ML-r²SCAN predicts that Lu6Sc5AlO18 (Cm, #8) has a formation enthalpy of -3.77 eV atom⁻¹.
ML-r2SCAN+rVV10 predicts that the Pd(110)–monolayer WSSe (S side down) interface has a Wad (unrelaxed) of 1.51 J/m².